Estimates, from a fitted model

Columns: ML-estimated elastic stiffness constant C11 [GPa]; ML-estimated formation enthalpy [eV/atom]
Fe0.32Ni3.68 is 260 -0.05
NaSmI4 is 26 -1.55
TiNiZn is 210 -0.35
Al2.8Ag1.2 (Pm-3m) is 140 -0.05
SrMoF13 is 21 -2.04
Al0.41Sc0.59N (P63mc) is 340 -1.88
BiTe4 is 67 -0.09
Rb0.75Cs0.25NiCl3 is 35 -1.56
Tl0.9Cl0.1 is 39 -0.17
Hf0.97Ga0.03 is 180 -0.10
Lu2CoSi8 (P4/mmm) is 220 -0.43
TlH5O4 is 54 -0.93
Pb3BaAs2O9 is 100 -1.75
Ti0.8V0.2 is 140 0.00
Ho2SeF4 is 170 -3.86
SrCl1.2Br0.8 is 63 -2.74